crystal	theory	interfacial energy per unit area (γ_int) [J m⁻²]
YGe on 6H-SiC(000-1)	ML-DFT-r2SCAN	1.84
LaOs2 in contact with SiGe(001)	ML-DFT-r2SCAN	-0.87
IrSi in contact with O-terminated diamond(001)	ML-DFT-r2SCAN	-1.01
Ta3B4 in contact with GaP(001)	ML-DFT-r2SCAN	1.56
Ti3Ga in contact with Si(001), with segregated Te	ML-DFT-r2SCAN	0.33
Hf5Si3 on Si(111), with segregated Se	ML-DFT-r2SCAN	0.68
RhIn in contact with Si(001), with segregated F	ML-DFT-r2SCAN	-0.65
YIn in contact with ZnSe(110)	ML-DFT-r2SCAN	-1.54
YPd3 in contact with CdTe(001)	ML-DFT-r2SCAN	0.25
V2Ga5 in contact with Ga2AsSb(110)	ML-DFT-r2SCAN	1.02
LaSi on H-terminated diamond(001)	ML-DFT-r2SCAN	1.13
MoP on BP(110)	ML-DFT-r2SCAN	2.15
Au2Bi in contact with BP(001)	ML-DFT-r2SCAN	0.71
CuSe2 on BP(001)	ML-DFT-r2SCAN	0.55
Au3Cu in contact with BP(110)	ML-DFT-r2SCAN	1.62
VSb2 on GaP(110)	ML-DFT-r2SCAN	0.92